Values estimated by a neural network for known or invented materials

| Compound | Space group | System | Method | Surface energy per unit area [J m⁻²] |
|---|---|---|---|---|
| KZnAgF4 | P63mc | (11-20) surface | ML-r2SCAN meta-GGA | 0.40 |
| BeNiGe2O6 (10-17) | R3 | - | ML-r2SCAN+U | 1.36 |
| Mn2Pd5Cu (1 1 2) | I4/mmm | - | ML-r2SCAN meta-GGA | 1.71 |
| YP2 (1 1 1) | Pnma | - | ML-r2SCAN meta-GGA | 0.91 |
| TiCrH (1 1 0) | P4/nmm | - | ML-r2SCAN meta-GGA | 1.98 |
| BiO3 (1 1 0) | Fd-3m | - | ML-r2SCAN meta-GGA | 0.21 |
| HfAuBi2 (10-10) | P-3m1 | - | ML-r2SCAN meta-GGA | 0.52 |
| Sc3Hf5As8 (01-15) | R-3m | - | ML-r2SCAN meta-GGA | 0.91 |
| Cd2GaSbSe2 (1 5 0) | Cmc2_1 | - | ML-r2SCAN+rVV10 | 0.48 |
| cobalt monoarsenide (CoAs) | P-6m2 | (30-31)-oriented surface | ML-r2SCAN meta-GGA | 1.21 |
| Rb2LiSb2F10 (1 1 2) | Pmmm | - | ML-r2SCAN meta-GGA | 0.13 |
| Mg4(CN2)N2 | Pnma | (102) surface | ML-r2SCAN meta-GGA | 1.17 |